Surrogate-model predictions

* P4/mmm TiAl(001) on P4/nmm BaHCl(001): ML-estimated r²SCAN+rVV10 (remark: this method failed a lab check: work of separation) work of separation 0.7 J/m²